CsPbVSe4 [P212121] | ML-r2SCAN | band gap Eg neglecting spin-orbit coupling (r2SCAN) 1.51 eV